Rough figures, taken from calculations and perturbed at random

{"formula": "aluminum nitride", "case": "complex of zirconium on the aluminum site and hafnium on the aluminum site", "xc": "approximate DFT-HSE06", "remark": "at or just beyond a band edge in HSE06", "charge-state transition level (-/2-) referenced to the VBM [eV]": 5.02}
{"formula": "monoclinic hafnium oxide", "case": "complex of calcium on the hafnium site and carbon on the oxygen site", "xc": "approximate DFT-HSE06", "charge-state transition level (-/3-) referenced to the VBM [eV]": 3.84}
{"formula": "α-quartz SiO2", "sg": "P3221", "case": "Zr on Si's site next to interstitial Cu", "xc": "approximate DFT-HSE06", "charge-state transition level (2+/+) referenced to the VBM [eV]": 1.39}
{"formula": "β-gallium oxide", "case": "complex of calcium on the gallium site and carbon on the oxygen site", "xc": "approximate DFT-HSE06", "remark": "the host may rearrange around C_O–Ca_Ga(+3); C_O–Ca_Ga(+3) may not be converged; the host may rearrange around C_O–Ca_Ga(+1)", "charge-state transition level (3+/+) referenced to the VBM [eV]": 2.2}
{"formula": "gallium nitride", "case": "complex of cadmium on the gallium site and cadmium on the gallium site", "xc": "approximate DFT-HSE06", "charge-state transition level (-/2-) referenced to the VBM [eV]": 0.71}
{"formula": "monoclinic ZrO2", "sg": "P21/c", "case": "Sr on Zr's site next to Y on Zr's site", "xc": "approximate DFT-HSE06", "remark": "the host may rearrange around Sr_Zr–Y_Zr(-1)", "charge-state transition level (-/3-) referenced to the VBM [eV]": 1.57}
{"formula": "α-alumina", "sg": "No. 167", "case": "complex of an aluminum vacancy and silicon on the aluminum site", "xc": "approximate DFT-HSE06", "remark": "Si_Al–v_Al can rearrange into a lower defect", "charge-state transition level (-/2-) referenced to the VBM [eV]": 1.27}
{"formula": "HfSiO4", "sg": "I41/amd", "case": "F on O's site next to Si on Hf's site", "xc": "approximate DFT-HSE06", "charge-state transition level (0/-) referenced to the VBM [eV]": 5.68}